Machine-learning estimates, not calculations

When HfGe2(010) [Cmcm] on a SrNb2O6(010) [P21/c] substrate is calculated with estimated r2SCAN+rVV10 (remark: this method failed a lab check: work of separation), the ideal work of separation (W_sep) is 1.61 J/m2. We ran estimated r2SCAN+rVV10 on HfO2(111) [Fm-3m] on a LiI(111) [Fm-3m] substrate and found that its ideal work of separation (W_sep) is 0.58 J/m2. We ran estimated r2SCAN+rVV10 on Re(0001) [P63/mmc] on a HoS(100) [Fm-3m] substrate and found that its ideal work of separation (W_sep) is 2.27 J/m2. We ran estimated r2SCAN+rVV10 on W(110) [Pm-3n] on a Ge(110) [Fd-3m] substrate (remark: this method failed a lab check: work of separation) and found that its ideal work of separation (W_sep) is 4 J/m2. When Hf(10-11) [P63/mmc] on a Tm(0001) [P63/mmc] substrate is calculated with estimated r2SCAN+rVV10, the ideal work of separation (W_sep) is 2.98 J/m2. When Pnma PtGe(001) on P63mc InN(10-10) is calculated with estimated r2SCAN+rVV10 (remark: this method failed a lab check: work of separation), the ideal work of separation (W_sep) is 2.89 J/m2. When YZn(110) [Pm-3m] on a Hf(10-11) [P63/mmc] substrate is calculated with estimated r2SCAN+rVV10, the ideal work of separation (W_sep) is 2.8 J/m2. We ran estimated r2SCAN+rVV10 on C2/c Ta6S(100) on Im-3m Ta(110) and found that its ideal work of separation (W_sep) is 4.31 J/m2.